rhombohedral ordered CdSe0.5S0.5 (R3m), (01-18) surface / ML-r2SCAN+rVV10 / surface energy: 0.52 J/m2